Estimates for ideal, clean interfaces

| Crystal | Theory | Remark | Result |
|---|---|---|---|
| orthorhombic Si2N2O(110) grown on cubic ZrO2(110) | surrogate r2SCAN+rVV10 | - | interface separation energy 2.33 J m-2 |
| rhombohedral Sb(0001) grown on tetragonal Bi2O2Se(101) | surrogate r2SCAN+rVV10 | this method failed a lab check: work of separation | interface separation energy 0.33 J m-2 |
| trigonal Ti2O(01-11) grown on TaN(10-11) [P-6m2] | surrogate r2SCAN+rVV10 | - | interface separation energy 3.67 J m-2 |
| Im-3m Cr(100) on Pm-3m RuAl(100) | surrogate r2SCAN+rVV10 | - | interface separation energy 7.44 J m-2 |
| hexagonal Co(0001) grown on hexagonal ZrNi3(0001) | surrogate r2SCAN+rVV10 | - | interface separation energy 4.08 J m-2 |
| cubic LaH2(111) grown on triclinic In4Sn3O12(001) | surrogate r2SCAN+rVV10 | this method failed a lab check: work of separation | interface separation energy 2.85 J m-2 |
| β-TeO3(0001) grown on hexagonal Na3P(0001) | surrogate r2SCAN+rVV10 | - | interface separation energy 2.88 J m-2 |
| cubic ScPt(110) grown on cubic SrHg(111) | surrogate r2SCAN+rVV10 | - | interface separation energy 1.73 J m-2 |
| Pm-3m VRh3(100) on Fm-3m CdF2(110) | surrogate r2SCAN+rVV10 | this method failed a lab check: work of separation | interface separation energy 1.99 J m-2 |
| I4/mmm WSi2(001) on Fm-3m Ir(110) | surrogate r2SCAN+rVV10 | - | interface separation energy 5.21 J m-2 |
| orthorhombic Fe3Al2Si4(010) grown on cubic Fe(111) | surrogate r2SCAN+rVV10 | - | interface separation energy 4.43 J m-2 |
| tetragonal W2B(001) grown on tetragonal Bi2OS2(001) | surrogate r2SCAN+rVV10 | this method failed a lab check: work of separation | interface separation energy 2.97 J m-2 |
| cubic PtSn2(110) grown on tetragonal Zr2Ni(110) | surrogate r2SCAN+rVV10 | - | interface separation energy 2.9 J m-2 |
| Fm-3m VN(100) on I4/mmm Ba2PbO4(001) | surrogate r2SCAN+rVV10 | this method failed a lab check: work of separation | interface separation energy 1.33 J m-2 |
| cubic RuAl(100) grown on ζ-Fe2N-type V2C(110) | surrogate r2SCAN+rVV10 | - | interface separation energy 6.39 J m-2 |
| interface between Sb(0001) and HfN(110) | surrogate r2SCAN+rVV10 | this method has passed no lab check, and failed one on pairs that react | work of interfacial separation per unit area 1.55 J m-2 |
| interface between V(110) and N-terminated MoN(11−20) | surrogate r2SCAN+rVV10 | this method has passed no lab check, and failed one on pairs that react | work of interfacial separation per unit area 4.71 J m-2 |
| tetragonal YB4(100) grown on hexagonal Nb2AlC(0001) | surrogate r2SCAN+rVV10 | - | interface separation energy 3.23 J m-2 |
| orthorhombic Pt2Ge3(100) grown on hexagonal SrTa4O11(10-12) | surrogate r2SCAN+rVV10 | this method failed a lab check: work of separation | interface separation energy 1.14 J m-2 |
| P4/mmm NbIr(110) on Cmcm Fe3Al2Si4(010) | surrogate r2SCAN+rVV10 | - | interface separation energy 4.2 J m-2 |
| chalcopyrite CuAlTe2(001) grown on rhombohedral Ga2O3(0001) | surrogate r2SCAN+rVV10 | - | interface separation energy 0.37 J m-2 |
| face-centered cubic Au(111) grown on cubic V3Sn(100) | surrogate r2SCAN+rVV10 | - | interface separation energy 2.92 J m-2 |
| R-3c GaF3(01-12) on P63mc AlN(10-10) | surrogate r2SCAN+rVV10 | - | interface separation energy 1.65 J m-2 |
| Fm-3m Rh(100) on I4/mcm CoSn2(110) | surrogate r2SCAN+rVV10 | - | interface separation energy 3.59 J m-2 |